Surrogate-model predictions

Hf interstitial in charge state +4 in CaF2 (Fm-3m) (fluorite-type) was studied in ML-estimated HSE06, where its migration barrier equals 2.81 eV.

The B_Hf-Sn_Hf pair in baddeleyite-type HfO2 was studied in surrogate HSE06 (remark: shallow levels aren't counted), where its energy of the -1/-3 transition above the valence band top equals 4.4 eV.

Interstitial Co diffusion in SiC (P63mc) (4H, charge +1) was studied in ML-estimated HSE06, where its migration barrier equals 2.26 eV.

Within ML-HSE06, P at a site normally held by Zr and Ta occupying one Zr site side by side in monoclinic ZrO2 is found to have a binding energy (positive if they attract) (Fermi level at the host's own trapped hole's level) of -0.03 eV.

Within surrogate HSE06, a Ge_Ga substitution paired with an extra, interstitial Cl atom in wurtzite GaN (P63mc) is found to have a fixed-charge binding energy for Ge_Ga(+1) + Cl_i(+1) → Ge_Ga–Cl_i(+2) of -0.51 eV.

Migration of interstitial Ge in SnO2 (P42/mnm) (rutile, charge +4) was studied in surrogate HSE06, where its migration barrier equals 0.44 eV.

One F atom in place of a host O atom with Co at an interstitial site as its nearest neighbour in HfZrO4 (Pc) (an ordered alloy) was studied in ML-estimated HSE06 (remark: shallow levels aren't counted), where its transition level above valence band (0/-2) equals 5.13 eV.

Lu on Zn's site next to S on O's site in InGaZnO4 (P2/m) (an ordered alloy) was studied in ML-HSE06, where its charge-neutral pair binding energy equals -0.11 eV.

Within ML-HSE06, a nearest-neighbor pair of Cl substituting for O and substitutional B on the Ti sublattice in tetragonal SrTiO3 (I4/mcm) is found to have a pair binding energy for a Fermi level at mid-gap of 0.89 eV.

Zn on the Si sublattice paired with one B atom in place of a host Si atom at nearest-neighbour distance in sinoite (Si2N2O) was studied in estimated HSE06 (remark: shallow levels aren't counted), where its ε(-2/-3) measured down from the conduction band edge equals 3.35 eV.

Au_i^+3 in La2O3 (P-3m1) (hexagonal) was studied in estimated r2SCAN, where its long-range migration barrier equals 1.09 eV.

One Sc atom in place of a host B atom immediately neighbouring the Ga_N substitutional defect in bulk hexagonal BN was studied in ML-HSE06, where its binding energy (positive if they attract) (Ga_N(+2) + Sc_B(+1) → Ga_N–Sc_B(+3)) equals 2.7 eV.

Within ML-predicted HSE06, a nearest-neighbor pair of phosphorus at a silicon site and iodine substituting for nitrogen in beta-Si3N4 (P63/m) is found to have a defect-pair binding energy for I_N(0) + P_Si(-2) → I_N–P_Si(-2) of 3.05 eV.

Interstitial Cu next to interstitial Cu in bixbyite Y2O3 was studied in surrogate HSE06, where its binding energy, neutral complex from neutral partners equals 1.25 eV.

Within estimated HSE06, Ga on the Al site beside a Fe atom occupying an Al site in α-Al2O3 is found to have a charge-conserving binding energy for Fe_Al(-1) + Ga_Al(0) → Fe_Al–Ga_Al(-1) of 0.02 eV.

A complex of substitutional N on the Si sublattice and interstitial Cr in silicon was studied in estimated HSE06, where its equilibrium binding energy at the conduction band's bottom equals 1.89 eV.

The Be_In-P_O pair in bixbyite In2O3 was studied in ML-estimated HSE06 (remark: shallow levels aren't counted), where its position of the +2/0 level above the VBM equals 2.36 eV.

Ge on C's site next to Na on C's site in diamond (C) was studied in ML-HSE06, where its binding energy of the complex formed via Ge_C(0) + Na_C(+1) → Ge_C–Na_C(+1) equals 2.62 eV.

Within ML-predicted HSE06, the Ni-on-Ga substitution as a nearest neighbour of a single Sc atom replacing Ga in beta-Ga2O3 (C2/m) (remark: shallow levels aren't counted) is found to have a 0/-1 ionization level above the VBM of 1.52 eV.

A F_i interstitial beside a manganese atom occupying a zinc site in zinc-blende ZnSe was studied in surrogate HSE06, where its binding energy (positive if they attract) (between neutral defects) equals 0.76 eV.

Mg at a site normally held by Ge with an interstitial Mn atom as its nearest neighbour in α-quartz GeO2 was studied in ML-HSE06, where its pair binding energy (Mg_Ge(-1) + Mn_i(+1) → Mg_Ge–Mn_i(0)) equals 3.78 eV.

A H atom at an interstitial site beside an Au_Ge substitution in diamond-cubic Ge (Fd-3m) was studied in ML-HSE06 (remark: shallow levels aren't counted), where its ε(0/-1) − E_V equals 0.36 eV.

Within estimated HSE06, the 1NN complex of one Be atom in an interstitial position with one Zr atom in place of a host Si atom in α-quartz SiO2 (P3221) (remark: shallow levels aren't counted) is found to have a transition level for 0/-1 relative to the VBM of 7.52 eV.

A Re atom occupying a Mg site next to S in place of one O atom in rock-salt MgO was studied in ML-estimated HSE06 (remark: shallow levels aren't counted), where its transition level above valence band (+2/+1) equals 3.38 eV.

Within ML-estimated HSE06, In on Al's site next to Sn on Al's site in wurtzite AlN is found to have a binding energy (positive if they attract) (between neutral defects) of 0.03 eV.

Within ML-predicted HSE06, substitutional Na on the Ti sublattice paired with W substituting for Ti in anatase TiO2 is found to have a binding energy (positive if they attract) (Na_Ti(-3) + W_Ti(+1) → Na_Ti–W_Ti(-2)) of 0.37 eV.

Substitutional Hf on the Ga sublattice paired with interstitial Be in cubic GaP was studied in surrogate HSE06, where its binding energy (positive if they attract) (Hf_Ga(+1) + Be_i(+2) → Hf_Ga–Be_i(+3)) equals -0.7 eV.

The first-neighbour pair formed by Sc at a site normally held by Ce and O substituting for Ce in ceria (CeO2) was studied in estimated HSE06 (remark: shallow levels aren't counted), where its transition level above valence band (-1/-3) equals 2.67 eV.

Within ML-predicted HSE06, an extra Cl atom between lattice sites in the first coordination shell of substitutional Al on the La site in rhombohedral LaAlO3 is found to have a binding energy (attraction positive) for Al_La(0) + Cl_i(0) → Al_La–Cl_i(0) of 1.01 eV.

Within surrogate HSE06, substitutional Nb on the W site as a nearest neighbour of the B_W substitutional defect in 2H-WS2 is found to have a binding energy, neutral complex from neutral partners of 0.31 eV.

Within estimated HSE06, Mn migration by the vacancy mechanism in ZnO (P63mc) (wurtzite, on Zn's site, paired with a vacancy of Zn, charge +3) is found to have a rate-limiting migration barrier of 2.09 eV.

Within estimated HSE06, Si replacing a Mo atom paired with Si substituting for Mo in molybdenite (MoS2) (P63/mmc) is found to have a binding energy of the neutral pair of 0.36 eV.